At the ML-r²SCAN level, amorphous Ge–Te–Se (25 at.% Ge, 58 at.% Te and 17 at.% Se) (remark: a learned potential made the glass) shows a static dielectric constant of 21.0.
At the ML-r2SCAN on a learned potential's paths level, Ga_i diffusion in RuGa2 (Fddd, orthorhombic) (ion charge: 2, path: the easiest) shows a migration barrier of 0.50 eV.
According to ML-r2SCAN with hybrid band edges, the a-Ga2Sn2O7/1L-MoS2 interface (remark: a learned potential made the glass; this method failed a lab check) has an electron barrier of -0.98 eV.
At the ML-r2SCAN+rVV10 with HSE06 band edges level, Cu(001) on SrO(001) (rock salt structure) shows an electron barrier of 2.20 eV.
At the ML model of a dielectric-dependent hybrid+SOC level, a β-(InxGa1−x)2O3 (x = 0.125)/β-Al0.25In0.25Ga1.5O3 heterostructure, strained to β-AlGaO3 (−201) (remark: this method failed a lab check) shows a hole barrier from the first layer into the second of 0.02 eV.
At the ML model of a dielectric-dependent hybrid+SOC level, a PbSnO3/KTaxSb1−xO3 (x = 0.75) heterostructure, strained to PbZrO3 (001) (remark: this method failed a lab check) shows an electron barrier from the first layer into the second of 0.12 eV.
At the ML-r2SCAN+rVV10 with HSE06 band edges level, P6/mmm YGa2(10-11) on I4/mmm OsAl2(110) (remark: this method failed a lab check) shows an electron barrier of 0.74 eV.
At the ML-r2SCAN+rVV10 level, EuHo2Po4 (P2/m, monoclinic) (remark: 4f levels left out) shows a predicted band gap of 0.00 eV.
According to ML-r2SCAN+rVV10 on a learned potential's paths, Se migration by the vacancy mechanism in SrSe (Fm-3m) (charge: -2, path: the easiest) has a migration barrier of 1.84 eV.
At the ML-HSE06+SOC level, a Ge1−xSnx (x = 0.09375)/GaAs1−xPx (x = 0.6875) heterostructure, strained to Si0.375Ge0.625 (001) (remark: this method failed a lab check) shows a hole barrier from the first layer into the second of 1.06 eV.
According to ML-r2SCAN+U, Ni4OF6 (P-1, triclinic) has a mean electron effective mass of 7.6 m_e.
According to ML-r2SCAN+rVV10, F-43m CdS(110) on Pmmn Ag3Sn(100) (remark: this method failed a lab check) has a work of separation of 0.88 J/m².
At the ML-r2SCAN with HSE06 band edges level, ScB2 on c-BN(110) (remark: this method failed a lab check) shows an electron barrier of 3.00 eV.
According to ML-r²SCAN, v_Ba[0] in Ba4Ta2O9 (P-3c1, trigonal) (μ_Ba at the Ba-rich limit) has a formation energy of 7.71 eV.
According to ML-r2SCAN+rVV10, Sr3AlP3 (P-1, triclinic) (at a temperature of 300 K) has an isotopically pure lattice thermal conductivity of 2.08 W/(m K).
At the ML-r2SCAN+rVV10 level, a Fe(110)/B-terminated ReB2(0001) stack (remark: this method failed a lab check) shows a work of separation of 4.22 J/m².
At the ML-r²SCAN level, ScRhSb2 (P4/nmm, tetragonal) shows a bulk modulus of 92 GPa.
At the ML-r2SCAN+rVV10 level, Cs2KMn2I7 (I-4, tetragonal) shows a mean electron effective mass of 2.34 m_e.
According to ML-r2SCAN+rVV10, a NbRu(101) [P4/mmm]/BaO2(001) [I4/mmm] junction (remark: this method failed a lab check) has a work of separation of 5.60 J/m².
At the ML-r2SCAN+rVV10 level, an AlInP2(112) [P-4m2] [zincblende (110)]/Cu(110) [Fm-3m] junction, fit 4 (remark: this method failed a lab check) shows a work of separation of 2.09 J/m².
According to ML-HSE, GeTa2O4 (Pnnm, orthorhombic) has a predicted band gap of 0.00 eV.
According to ML-r2SCAN+rVV10 with HSE06 band edges, v_Zn in Zn5TeS4 (I-4m2, tetragonal) (at the allowed chemical potentials that minimize its formation energy) (remark: further charges may be stable) has a formation energy with Fermi level in mid gap of 0.73 eV.
According to ML-HSE06+SOC, a GaAs1−xPx (x = 0.3125)/GaAs heterostructure, strained to GaAs0.375P0.625 (001) (remark: this method failed a lab check) has an electron barrier from the first layer into the second of -0.16 eV.
At the ML-HSE level, C2F2PbO4 (P4_32_12, tetragonal) shows an electronic permittivity of 2.75.
At the ML-RPBE level, the Ge26Te3Se (011) surface (Pm, monoclinic) shows an adsorption energy of N by RPBE of 0.78 eV.
At the ML model of a dielectric-dependent hybrid+SOC level, a PbTiO3/LaxBi1−xScO3 (x = 0.5) heterostructure, strained to CaZr0.75Hf0.25O3 (001) (remark: this method failed a lab check) shows an electron barrier from the first layer into the second of 1.19 eV.
At the ML-r²SCAN level, Ni2B on AlGaN2(000-1) shows an interface energy of 2.29 J/m².
At the ML model of a learned potential level, amorphous Ga–Ge–S (50 at.% Ga, 44 at.% Ge and 6 at.% S) shows a density of 4.75 g/cm³.
At the ML-r2SCAN+rVV10 level, Zr12PtC8Bi8 (R-3m, rhombohedral) shows a shear modulus of 40.2 GPa.
According to ML-r2SCAN+rVV10 with HSE06 band edges, F_Se in SiSe2 (silicon(IV) selenide) (P2_1/c, monoclinic) (remark: further charges may be stable) has a transition level above valence band (+1/0) of 1.34 eV.
At the ML-r²SCAN level, In2Ge5N4 (R3m) shows a formation energy of 0.03 eV/atom.
At the ML-r2SCAN with HSE06 band edges level, In_i in AgInS2 (silver indium disulfide) (I-42d, tetragonal) (at the allowed chemical potentials that minimize its formation energy) (remark: further charges may be stable) shows a formation energy with Fermi level in mid gap of 2.21 eV.